tetragonal BaCa9N13Si4Yb [P42/nnm, No. 134] was studied in ML-r2SCAN and HSE06, where its static k value equals 19.9.
Sr2(HF)2(HF2)2(SbF6)F [P4122] was studied in ML-r²SCAN, where its hole effective mass equals 22.4 mₑ.
Sn18.5Si17.3Al3.5O28.5N32.2 glass was studied in ML-r2SCAN+rVV10 (remark: a learned potential made the glass), where its Young's modulus equals 118 GPa.
NaPuS4 [P21/c] was studied in ML-r²SCAN, where its effective mass of electrons equals 8.1 mₑ.
Within ML-r2SCAN+U, Sr3CaCoO6 [R-3c] (remark: without LO-TO splitting) is found to have a highest optical phonon frequency at Γ of 567 cm⁻¹.
A substitutional C impurity at the Bi site in rhombohedral Bi2S2Te [R3m, No. 160] was studied in ML-r2SCAN+rVV10 with HSE06 band edges (remark: further charges may be stable), where its (0/-1) level relative to the valence band maximum equals 0.42 eV.
Within ML-HSE06, monoclinic O3PbPdSr [C2/m, No. 12] is found to have an electronic contribution to the dielectric constant of 5.77.
Within ML-RPBE, a (111) slab of orthorhombic B15TaZr16 [Amm2, No. 38] is found to have a RPBE E_ad(OH) of -2.08 eV.
the InAlAs (12.5% In)–GaAsP (37.5% P) heterointerface on a (001) GaP substrate was studied in ML-HSE06 + spin-orbit coupling (remark: this method failed a lab check), where its CBO (GaAs0.625P0.375 − In0.125Al0.875As) equals 0.51 eV.
Within ML-r²SCAN, orthorhombic CaCo2In [Pmma, No. 51] is found to have a plasma energy of 3.86 eV.
Within ML-HSE06, a Co vacancy in monoclinic CoIn2Te4 [Cm, No. 8] (remark: further charges may be stable) is found to have a (0/-1) level relative to the valence band maximum of 0.30 eV.
Within ML-r²SCAN, a (100) slab of tetragonal CuGeZr4 [P4/mcc, No. 124] is found to have a work function Φ of 3.72 eV.
orthorhombic O6Pd2SnSr [Amm2, No. 38] was studied in ML-r²SCAN, where its effective mass of electrons equals 1.44 mₑ.
Within ML-r2SCAN+rVV10, quasi-harmonic to first order, tetragonal ordered Cs1.5Na1.5Bi [P4/nmm, No. 129] is found to have a r²SCAN orientation-averaged coefficient of linear thermal expansion at 300 K of 36.9 10⁻⁶/K.
VS2/1L-Bi2Se3 was studied in ML-r2SCAN+rVV10, where its W_ad (unrelaxed) equals 0.27 J m⁻².
Within ML-r2SCAN+rVV10, rhombohedral CuAlO2 (01-12) on top of rhombohedral RbPrSe2 (0001) (remark: this method failed a lab check) is found to have a work of separation (WoS) of 0.21 J m⁻².